Read every value below as a machine-learned estimate of what the stated method would give, not as a calculation or measurement. Some random noise has been added.

The ML-estimated r2SCAN value of the relaxed separation work for Au(111) deposited over an amount of boron equivalent to 2/3 ML on HfN(110) (rock salt structure) (remark: not checked against measurements) is about 1.8 J/m2.
When a dopant-vacancy complex of composition Te2ZnV in Si-I (remark: all defects neutral) is treated with ML-estimated HSE06, the cumulative binding energy is 7.47 eV.
For a Pd–O defect pair (Pd_i–O_i) in alpha-Al2O3 (R-3c, rhombohedral), the ML-estimated HSE06 complex binding energy (neutral defects, isolated defects minus complex) is 3.1 eV.
The ML-estimated r2SCAN functional places the relaxed separation energy per unit area for the CuZn(110)/Ni2Si(210) (Co2Si structure) boundary decorated with fluorine at a dose of 4.0e14 cm^-2 (remark: not checked against measurements) at about 1.5 J/m2.
For a system consisting of the Al_Si substitutional defect sitting between the Ba (bcc) film and the Si(001) surface (remark: an idealized interface), the ML-estimated r2SCAN minimum segregation energy (interface minus semiconductor interior, at the most favourable site) is about -1.1 eV.
In this work, the binding energy for one titanium atom in place of a host W atom adjacent to the Fe_W substitutional defect in WSe2 monolayer (remark: all defects neutral) at the ML-estimated HSE06 level is 1.0 eV.
The ML-estimated HSE06 value of the binding energy (> 0 is attractive) for neutral pair from neutral constituents for a complex of an indium substitutional on silicon and a zirconium interstitial in zinc-blende Si0.5Ge0.5 (an ordered alloy) is 1.6 eV.
Checked the ML-estimated r2SCAN bulk-to-interface segregation energy for the Er5Si3 (Mn5Si3 type)/Si(111) heterointerface hosting an interstitial boron atom (remark: an idealized interface) and got -4.2 eV.
Our ML-estimated HSE06 estimate of the pairing energy for neutral pair from neutral constituents (energy released on pairing) for a Mn interstitial defect next to a Ni interstitial defect (Mnᵢ–Niᵢ) in o-hafnium oxide (No. 29) is 0.9 eV.
Applied to one silver atom in an interstitial position bound to a vacancy whose nearest neighbours include one P in Ge, ML-estimated HSE06 gives the interstitial trapping energy (energy before capture minus energy after, neutral charge states throughout) as 4.0 eV.
For substitutional cobalt complexed with substitutional antimony in diamond cubic Si (Fd-3m, cubic), the ML-estimated HSE06 binding energy of the complex (isolated defects minus complex) for neutral pair from neutral constituents is 1.58 eV.
Method: ML-estimated HSE06; property: binding energy of the complex (neutral defects, energy cost of separating the pair); structure: vanadium on Si's site next to interstitial Ru in zinc-blende SiGe (F-43m, an ordered alloy); value: 1.4 eV.
The ML-estimated HSE06 functional places the binding energy Eb (isolated defects minus complex) for neutral pair from neutral constituents for Co on Si's site next to interstitial Hf in diamond cubic Si (Fd-3m) at 1.98 eV.
According to ML-estimated r2SCAN, the interface segregation energy for the tungsten interstitial at the interface that SiGe(110) forms with Y3Si5 (remark: an idealized interface) equals -2.07 eV.
For the Pd(111)/ZnO(10-10) (wurtzite structure) junction incorporating sulfur at a dose of 3.0e14 cm^-2 (remark: this method failed a lab check: a work of adhesion's change between two substrates), we find the ML-estimated r2SCAN+rVV10 impurity-modified work of separation to be 0.80 J/m2.
Using ML-estimated HSE06, we find that the binding energy (positive if they attract) (between neutral defects) for a Na(i)-Pd(i) pair in anatase titania is 0.5 eV.
